ML-r2SCAN meta-GGA gives CrNi5Pd2 [I4/mmm, no. 139] an estimated energy gap of 0.00 eV.

ML-r2SCAN meta-GGA gives a Li4PbO4(110) slab [Cmcm, no. 63] a VBM depth below vacuum of 5.57 eV.

ML-r²SCAN on a learned potential's paths gives vacancy-mediated Ge self-diffusion in ordered HfGe0.5Si0.5 [P21/m, no. 11] (path: the easiest) a barrier height for migration of 0.91 eV.

ML-r²SCAN+rVV10 with HSE06 band edges predicts that a C49 ZrSi2(010)/γ-Sr2GeSe4(100) Schottky contact (remark: this method failed a lab check) has a ΦBn of 0.51 eV.

ML-r²SCAN+rVV10 with HSE06 band edges predicts that the Ce(001)/SrHfO3(001) (orthorhombic perovskite type) interface has a ΦBn of 0.97 eV.

ML-r2SCAN meta-GGA gives the W3Pb/amorphous ZrO2 interface (remark: a learned potential made the glass) an unrelaxed work of separation of 0.55 J m⁻².

an ML model of the study of a defect (r²SCAN, against HSE06's band edges) gives interstitial H in CsLuCdSe3 [Cmcm] (remark: further charges may be stable) a formation energy of the defect with the Fermi level at mid-gap, under growth conditions that favour it of 1.91 eV.

ML-r2SCAN meta-GGA predicts that a Dy2RhAg(110) slab [Fm-3m, no. 225] has a γ_surf of 1.10 J m⁻².